Estimated by a model fitted to DFT

Calculations on P-3m1 Nd2O2S(0001) on Pmn21 Ag3AsS4(010) with ML-r2SCAN+rVV10 yield a work of separation of 0.6 J/m².

With ML-r2SCAN+rVV10, we obtain for orthorhombic GaO2H (100)/cubic PbSe (111) a work of separation of 0.3 J/m².

Calculations on tetragonal TiSb2 (112)/orthorhombic FeSe2 (001) with ML-r2SCAN+rVV10 (remark: this method failed a lab check: work of separation) yield a work of separation of 2 J/m².

With ML-r2SCAN+rVV10, we obtain for P63/mmc Ru(0001) on C2/c SrAl4O7(100) (remark: this method failed a lab check: work of separation) a work of separation of 1 J/m².

Calculations on Fm-3m LaTe(100) on Fm-3m RbI(100) with ML-r2SCAN+rVV10 (remark: this method failed a lab check: work of separation) yield a work of separation of 0.3 J/m².

With ML-r2SCAN+rVV10, we obtain for cubic ScPt (110)/rhombohedral LaCuO3 (10-14) a work of separation of 4.4 J/m².

Calculations on Fd-3m LaNi2(100) on Cmcm ZrSi2(001) with ML-r2SCAN+rVV10 yield a work of separation of 3 J/m².

Calculations on hexagonal WC (10-11)/orthorhombic Zr2Se (010) with ML-r2SCAN+rVV10 yield a work of separation of 3.7 J/m².